Rough figures, taken from calculations and perturbed at random

Crystal, Space group, System, Functional, Remark, Result
monoclinic HfZrO₄, No. 7, "V_O–Al_Hf complex, an ordered alloy", approximate HSE06, -, "Eb (Al_Hf× + V_O•• ⇌ (Al_Hf–V_O)••, positive if bound) 0.9 eV"
wurtzite AlN, -, V_Al–Zn_Al complex, approximate HSE06, Zn_Al–v_Al(+1) can rearrange into a lower defect; Zn_Al–v_Al can rearrange into a lower defect; v_Al can rearrange into a lower defect, "Eb (p-type limit, EF = Ev, positive if bound) 0.32 eV"
wurtzite GaN, -, V_N–Sc_Ga complex, approximate HSE06, -, "Eb (Sc_Ga× + V_N•• ⇌ (Sc_Ga–V_N)••, positive if bound) -0.26 eV"
2H-MoS₂, -, Re_Mo–Cl_S complex, approximate HSE06, the donor level of Re_Mo is probably too deep, "Eb (EF = Ev + Eg/2, positive if bound) 0.31 eV"